Estimated by a model fitted to DFT

{"compound": "monoclinic HfO2", "system": "one Fe atom in an interstitial position and La at a site normally held by Hf side by side", "method": "surrogate HSE06", "defect-pair binding energy for La_Hf(-1) + Fe_i(+2) → La_Hf–Fe_i(+1) [eV]": 0.81}
{"compound": "cuprite Cu2O", "system": "nearest-neighbour configuration of substitutional Y on the Cu site and Y at a site normally held by Cu", "method": "ML-HSE06", "reaction energy gain for Y_Cu(0) + Y_Cu(+1) → Y_Cu–Y_Cu(+1) [eV]": 0.48}
{"compound": "monoclinic ZrO2", "space_group": "P21/c", "system": "nearest-neighbour configuration of a single Re atom replacing Zr and the H interstitial", "method": "ML-HSE06", "remark": "shallow levels aren't counted", "location of ε(+4/+3) above the valence band edge [eV]": 2.08}
{"compound": "theta-aluminum(III) oxide", "space_group": "C2/m, No. 12", "system": "complex of substitutional fluorine on the oxygen site and the vanadium interstitial", "method": "ML-estimated HSE", "binding energy of the complex (positive if bound) for neutral defects [eV]": 1.39}